Read every value below as a machine-learned estimate of what the stated method would give, not as a calculation or measurement. Some random noise has been added.

Density functional theory with ML-estimated r2SCAN puts the segregation energy (minimum dopant energy over interface sites minus its energy within the semiconductor) for a substitutional B atom at the plane of contact between Hf and Si(110) (remark: an idealized interface) at -1.07 eV.
At the ML-estimated HSE06 level, the neutral binding energy (referenced to the two isolated neutral defects, positive if pairing is favoured) for a single Br atom replacing C and Li at an interstitial site on neighbouring sites in 3C-SiC is about -0.04 eV.
The value we adopt for the ML-estimated HSE06 neutral-pair binding energy (positive when the pair is more stable than its separate neutral parts) of Si on the O sublattice paired with As at a site normally held by O at nearest-neighbour distance in bixbyite Y2O3 is about 1.03 eV.
Applied to the Mn_i defect adjacent to H at an interstitial site in zinc-blende AlAs, ML-estimated HSE06 gives the binding energy (drop in energy from two distant neutral defects to one neutral pair) as 1.77 eV.
For the relaxed adhesion energy (work per area to split the interface, minimized over which surface keeps the impurity) of the Zn(0001)/molybdenum disilicide-type MoSi2(110) boundary decorated with 7.1e14 atoms/cm² of N (remark: not checked against measurements), ML-estimated r2SCAN yields 0.74 J/m².
In the case of one Au atom in an interstitial position taken up by a vacant Hf site in HfO2 (Pca21), the complex binding energy (sum of the two neutral formation energies minus that of the neutral pair) from ML-estimated HSE06 is about 7.8 eV.
Method: ML-estimated r2SCAN; property: relaxed adhesion energy (work per area to split the interface, minimized over which surface keeps the impurity); structure: baddeleyite-type HfO2(111) covered first with 2.1 atoms/nm² of Ti and then with TiN(001) (remark: not checked against measurements); value: 0.82 J/m2.
For Ti-ended Ti2GaC(0001) (211 MAX structure) covered first with a sheet density of 8.2e14 H atoms per cm² and then with Sn(100) (remark: not checked against measurements), the ML-estimated r2SCAN work of separation (relaxed, with the impurity staying on whichever surface gives the lower energy) is about 1.17 J/m2.
ML-estimated HSE06 total binding energy (neutral cluster relative to all its separate neutral parts, positive if bound) for the dopant-decorated vacancy NZn3V in Si: 7.4 eV.
With the ML-estimated r2SCAN functional, the best-site segregation energy (interface minus semiconductor interior) for interstitial B sitting between the FeB4 (relaxed from COD 1512396) film and the SiGe(001) surface (remark: an idealized interface) works out to -3.7 eV.
